Estimates, from a fitted model

For each compound: ML-estimated bandgap [electron-volts]; ML-estimated volume per atom V₀ [Å³]
Cs₂S₀.₆Se₀.₄ | 3.05 42.7
CsNb₃Se₂O₁₂ | 3.48 15.40
MgZr₂O₅ (Cmcm, No. 63) | 5.39 12.78
LiSbSeO₆ | 3.89 11.13
SrAl₂S₄ | 4.96 23.3
Ge₁.₈Si₀.₂Bi₂Te₅ (P3̄m1, No. 164) | 0.35 30.3
Rb2Ge2Zn3S8 | 3.30 24.9
GeP₀.₄V₁.₆O₃S₃ (R3, No. 146) | 1.94 19.44
NiRuBrO₂ | 1.28 15.06
TbFe₀.₇₅In₀.₂₅O₃ (Pnma, No. 62) | 2.07 11.87
Cd₃SbS₄Br | 2.34 24.4
AlCsH₄ | 6.00 19.84
Rb₉Bi₂Se₃Cl₂₇ | 2.57 29.3
INa₃S | 3.24 27.6
Y₀.₉₆Sc₀.₀₄N | 1.74 14.38
Bi₂S₀.₄₂Se₂.₅₈ | 0.37 28.0